Estimates from a network trained on simulations for materials that may not exist (not simulated directly).

With ML-DFT (r2SCAN), we obtain for the crystalline Mo3TiC4/a-ZrO2 interface (remark: a learned potential made the glass; this method failed a lab check) a metal gate effective work function of 4.24 eV.
With ML-DFT (r2SCAN), we obtain for the Ru3V/a-SiO2 interface (remark: a learned potential made the glass; this method failed a lab check) a metal gate effective work function of 4.27 eV.